These calculated values have been blurred a little, so none is exact.

For reference, the approximate HSE06 metastable E_CBM - E(0/−) for F on O's site next to Ga on Hf's site in HfZrO4 (Pc, an ordered alloy) is 0.26 eV.
The metastable E_CBM - E(2−/3−) for a defect pair of the Si vacancy and Hf on the Si site in α-quartz SiO2 (P3221) (remark: Hf_Si–v_Si can rearrange into a lower defect), according to approximate HSE06, is about 1.94 eV.
Approximate HSE06 predicts the metastable E_CBM - E(+/0) for F on the O site in hexagonal La2O3 (P-3m1) (remark: a level of F_O(0) may be missing) to be 0.3 eV.
Applied to Si on Sc's site next to a vacancy of Sc in cubic Sc2O3 (Ia-3), approximate HSE06 gives the metastable E_CBM - E(0/−) as about 4.15 eV.
In the approximate HSE06 description of a defect pair of Si on the Hf site and C on the O site in baddeleyite-type HfO2, the metastable E_CBM - E(−/2−) is about 2.26 eV.
Approximate HSE06 metastable E_CBM - E(+/0) for S on O's site next to S on O's site in wurtzite ZnO (P63mc): about 2.2 eV.
For a defect pair of Sr on the Hf site and Sc on the Hf site in o-HfO2 (Pca21), the approximate HSE06 metastable E_CBM - E(2−/3−) is 4.18 eV.
The approximate HSE06 functional places the metastable E_CBM - E(2+/+) for a native O interstitial in HfZrO4 (Pc, long-range-ordered alloy) (remark: the host may rearrange around O_i(+2)) at about 4.5 eV.
Question: For P on Si's site next to a vacancy of Hf in HfSiO4 (I41/amd) (remark: P_Si–v_Hf(-5) may not be converged; P_Si–v_Hf can rearrange into a lower defect), what is the metastable E_CBM - E(4−/5−) in approximate HSE06? Answer: about 1.9 eV.
What does approximate HSE06 give for the metastable E_CBM - E(4+/3+) of C on O's site next to Y on Hf's site in HfZrO4 (Pc, an ordered alloy) (remark: the host may rearrange around C_O–Y_Hf(+3))? about 3.6 eV.
